A fitted model's guesses for materials that may not exist.

compound & symmetry & case & functional & remark & result \\
\hline
bilayer of TaIrTe3 & - & - & ML-r²SCAN+rVV10 & this method failed a lab check & work of separation W_sep 0.355 J/m2 \\
Li4Ge & I4/m & (110) surface & ML-r²SCAN+rVV10 & - & work function φ 2.68 eV \\
Ti2Nb2C3 & R-3m & (10-11) surface & ML-r2SCAN meta-GGA & - & work function φ 3.53 eV \\
tetragonal Ir3Si(001)/orthorhombic AlInN2(100) [wurtzite (11-20)] Schottky contact & - & - & ML-r²SCAN+rVV10 with HSE06 band edges & this method failed a lab check & barrier height ΦBn 0.68 eV \\
Ni-Zn compound Ni13Zn3 & Amm2, No. 38 & - & ML-r2SCAN meta-GGA & - & compression modulus 197 GPa \\
W3Ti on amorphous Al2O3 & - & - & ML-r2SCAN meta-GGA & a learned potential made the glass; this method failed a lab check & effective work function 3.87 eV \\
Mn2Ni2RhPtAl2 & P-4m2 & - & ML-r2SCAN meta-GGA & - & intraband plasma frequency 5.43 eV \\
Ti-V-Sn-Ru compound Ti4V3SnRu2 & Amm2, No. 38 & (100) surface & ML-r2SCAN meta-GGA & - & surface energy 2.10 J/m2 \\
In0.5Al0.25Ga0.25As/In0.25Al0.75As0.75Sb0.25 heterostructure, (001) orientation, at the in-plane lattice constant of InP & - & - & ML-HSE06 + spin-orbit coupling & this method failed a lab check & conduction band lineup (In0.25Al0.75As0.75Sb0.25 measured from In0.5Al0.25Ga0.25As) 0.66 eV \\
CdCu2GeTe2Se2 & C2, No. 5 & Lu substituting for Cd & ML-DD-RSH-CAM & further charges may be stable & trap level Et − Ev (+/0) 0.95 eV \\
AuY8Se4S3(02-27) & R-3m, No. 166 & - & ML-r2SCAN meta-GGA & - & surface energy 0.73 J/m2 \\
TiGa3 & Pm-3m & (111) surface & ML-r2SCAN meta-GGA & - & work function φ 4.34 eV \\
LaNiRh2Ga4 & R-3m & - & ML-r2SCAN meta-GGA & - & intraband plasma frequency 4.30 eV \\
RuSn9V7Mn9Hf7 & C2, No. 5 & - & ML-r2SCAN meta-GGA & - & predicted energy band gap 0.00 eV \\
Cs2AgScI6 & Fm-3m & - & ML-r²SCAN+rVV10 & - & valence-band hole effective mass 0.74 m0 \\
Li2In2TeS3 & C2 & - & ML-r2SCAN meta-GGA & - & Tr(κL)/3 of the isotopically pure material at room temperature (BTE, r2SCAN functional) 5.3 W/(m·K) \\